crystal; space group; method; remark; estimated offset of the absorption onset above the band gap [eV]
K₃Rb₃Eu₃Ta₂NbO₁₅; P2₁; ML-r2SCAN shifted to the HSE06 gap; -; 0.02
Na4Li3Y5Si2Se15; Cm; ML-r2SCAN shifted to the HSE06 gap; -; 0.53
MgSb(BF₄)₂F₃; R3; ML-r2SCAN+rVV10 shifted to the HSE06 gap; -; 0.06
K10ClO3F3; R3; ML-r2SCAN+rVV10 shifted to the HSE06 gap; -; 0.06
CsRb₂CdCl₅; I4/mcm; ML-r2SCAN+rVV10 shifted to the HSE06 gap; -; 0.12
La₄O₃(BO₃)₂; P2₁/c; ML-r2SCAN shifted to the HSE06 gap; -; 0.23
Rb₄US₅; I4/m; ML-r2SCAN+rVV10 shifted to the HSE06 gap; -; 0.15
Sr₂CoCl₆; P2₁/c; ML-r2SCAN+U+rVV10 shifted to the HSE06 gap; -; 0.24
Hf2RuPdSb2; I-42d; ML-r2SCAN shifted to the HSE06 gap; -; 0.65
C₁₅H₁₃As₃; P1̄; ML-r2SCAN+rVV10 shifted to the HSE06 gap; -; 0.08
Cs₂Sr₂ScGaF₁₂; P2₁; ML-r2SCAN shifted to the HSE06 gap; -; 0.21
Ba₂Ga₄Se₁₃; P2₁/c; ML-r2SCAN shifted to the HSE06 gap; -; 0.15
Na₂MgSn₂S₆; C2/m; ML-r2SCAN shifted to the HSE06 gap; -; 0.40
FrBe₂GaF₈; R3̄m; ML-r2SCAN shifted to the HSE06 gap; -; 0.37
BrH₄BrO₃; P4̄2₁m; ML-r2SCAN+rVV10 shifted to the HSE06 gap; -; 0.08
ScCoO₃; Pm3̄m; ML-r2SCAN shifted to the HSE06 gap; -; 0.58
TcI₂F₅; P1̄; ML-r2SCAN+rVV10 shifted to the HSE06 gap; -; 0.07
Sc₄CuH₁₁C₆NO₈; I222; ML-r2SCAN+rVV10 shifted to the HSE06 gap; -; 0.19
La₂SnO₅; P1̄; ML-r2SCAN shifted to the HSE06 gap; -; 0.21
V₂AlBr₄; Pbcm; ML-r2SCAN shifted to the HSE06 gap; -; 0.11
KYCaBr₆; P3̄1c; ML-r2SCAN+rVV10 shifted to the HSE06 gap; -; 0.07
AsPH6O8; R-3m; ML-r2SCAN+rVV10 shifted to the HSE06 gap; -; 0.57
LaIn(SmO₃)₂; R3̄; ML-r2SCAN shifted to the HSE06 gap; 4f levels left out; 0.41
UTa₂Al₂O₁₁; P2₁/c; ML-r2SCAN+rVV10 shifted to the HSE06 gap; -; 0.17